According to ML-DFT (r2SCAN), the amorphous SiO₂/HfO₂ interface modified by an oxide layer of 75 at.% Te and 25 at.% Gd on a cation basis (remark: a learned potential made the glass; this method failed a lab check; the HfO2 is largely crystalline) has a threshold shift of -0.711 V.
At the ML-DFT (r2SCAN) level, a-SiO₂/(Pa,Ti)Ox/a-HfO₂ (interlayer with Pa:Ti = 50:50 and 10.9×10¹⁴ cations cm⁻²) (remark: a learned potential made the glass; this method failed a lab check; the HfO2 is largely crystalline) shows a threshold shift of -0.150 V.
According to ML-DFT (r2SCAN), the amorphous SiO₂/HfO₂ interface modified by an oxide layer of 75 at.% Ga and 25 at.% Ca on a cation basis (remark: a learned potential made the glass; this method failed a lab check; the HfO2 is largely crystalline) has a threshold shift of -0.215 V.
At the ML-DFT (r2SCAN) level, the amorphous SiO₂/HfO₂ interface modified by an oxide layer of 75 at.% Sr and 25 at.% Nd on a cation basis (remark: a learned potential made the glass; this method failed a lab check; the HfO2 is largely crystalline) shows a threshold shift of -1.045 V.